ML estimates for materials that may not exist (not simulated directly)

With ML-r²SCAN+rVV10, we obtain for amorphous Al54La31Co15 oxide (remark: a learned potential made the glass) an E_form of -3.25 eV per atom.